Mg2Pd4InSn [R-3m] by ML-r2SCAN => shear wave velocity 2.20 km s⁻¹
BaY10Ni6SnBi2 [Cm] by ML-r2SCAN => lowest bulk plasmon energy 12.6 eV
AlSb24As7S48 [Cm], at 300 K by ML-r2SCAN => κL along c 0.73 W m-1 K-1
BaAu2GeSe3O [P1], at 300 K by ML-r²SCAN+rVV10 => lattice thermal conductivity at a grain size of 100 nm 0.78 W m-1 K-1
BaCu2ZrSe4 [I222] by ML-r²SCAN shifted to the HSE06 gap => Δn(λ → ∞) 0.090
Sr₆CdZr(BO₃)₆ [R3̄] by ML-r²SCAN shifted to the HSE06 gap => Abbe no. 55.8
Rb2O2 [P-62m], at 300 K by ML-r²SCAN+rVV10 => 90% thermal conductivity accumulation frequency 100 cm^-1
YScTe₂ [Amm2] by ML-r²SCAN+rVV10 => interband contribution to ε2 at 2 eV 6.28
CuBeAlSi₂S₇ [P6₁], at T = 300 K by ML-r2SCAN => lattice thermal diffusivity 3.60 mm²/s
CrTa₂O₆ [C2/m] by ML-r²SCAN+U shifted to the HSE06 gap => absorption threshold for vertical transitions at α = 10 μm⁻¹ 3.45 eV
Y₃In₃Cu₂Ge₅Ir₂ [Pmc2₁] by ML-r2SCAN => Poisson's ratio (μ) 0.293
HfCrAs [Pnma], V_{As}⁰, As-rich chemical potentials by ML-r2SCAN => total moment difference (final − initial) 0.87 μB
W₇₁Ag₂₄P₅ metallic glass by ML-r2SCAN (remark: a learned potential made the glass) => mean coordination number 12.1
SnSbTe [Pnma] by ML-r²SCAN+rVV10 => estimated volume deformation potential of the minimum direct band gap 3.03 eV
SeAuGa₅ [P4/mmm] by ML-r2SCAN => unscreened intraband plasma energy 6.75 eV
zirconium diboride [Pnma] by ML-r2SCAN => max. phonon frequency 853 cm^-1
Y₄Mg₅U₂Cu₁₀Bi₃ [P3m1] by ML-r2SCAN => ρ × λ (worst axis) 93 ×10⁻¹⁶ Ω m²
Zr₁₂Ga₉Ni₈Sb₃ [C2] by ML-r2SCAN => interband contribution to ε2 at 0.5 eV 28.6
CaSnV₂O₈ [I4̄m2] by ML-r²SCAN shifted to the HSE06 gap => Abbe no. 24.0
Gd₃Ir₂In [P4/mmm] by ML-r2SCAN => largest principal value of ωp 4.23 eV
MgMn₂Cu₂Rh₃ [I4/mmm] by ML-r2SCAN => abs(P(EF)) 0.4 %
BaTi₂Ge₂₀ [Fd3̄m], V_{Ge}⁰, Ge-rich chemical potentials by ML-r2SCAN => total moment difference (final − initial) 0.00 μB
Na₂PbS₂ [P3̄m1] by ML-DD-r²SCANH with spin-orbit coupling => excess of the smallest direct bandgap over the fundamental bandgap at the DD-r2SCANH level 0.116 eV
CuMnCl3 [C2/m] by ML-r²SCAN+U+rVV10 => average speed of sound 1.92 km s⁻¹
Mg₂ZnO₃ [P3̄m1], Mn_{Zn} by ML-HSE06 (remark: further charges may be stable) => (0/+) CTL below the CBM 2.82 eV
Al₂TeO₆ [P3̄1m] by ML-r²SCAN shifted to the HSE06 gap => index of refraction at 589 nm 1.89
Sr₃In₄Cu₄AsIr [P4̄m2] by ML-r2SCAN => visible light transmission (VLT) through a 10 nm film 38.7 %
HfPt₇ [Fm3̄m] by ML-r2SCAN => lowest bulk plasmon energy 21.4 eV
Rh₁₅Te₁₆ [P2₁/c] by ML-r2SCAN => interband contribution to ε2 at 0.75 eV 36.1
NbCr₂N₆ [P6/mmm] by ML-r2SCAN => estimated band gap with SOC 0.00 eV
CuVSnS₄ [Imma] by ML-r2SCAN => magnetic moment per atom 0.001 μ_B/atom
YMg₅₁Zr₃Sc₃ [P4/mmm] by ML-r2SCAN => estimated band gap with SOC 0.01 eV